# A fitted model's guesses (not simulated directly)

Q: What does ML-r²SCAN+U give for Cr2 O6 Rh1 (space group P4₂/mnm)?
A: The formation energy is -1.72 eV/atom.

Q: What does ML-r²SCAN give for NiAgZn2 (space group P4/mmm)?
A: The formation energy is -0.12 eV/atom.